KCoSnF7 (Pnma)
functional: ML-PBE0
predicted bandgap: 5.08 eV

K3CeF7 (Cm)
functional: ML-HSE
predicted bandgap: 5.16 eV

KVN2 (P-1)
functional: ML-HSE
predicted bandgap: 1.98 eV

monoclinic zirconium gallium copper oxide (Zr<sub>8</sub>Ga<sub>4</sub>CuO<sub>22</sub>) (Cc, No. 9)
functional: ML-DD-r2SCANH with spin-orbit coupling
predicted bandgap: 2.36 eV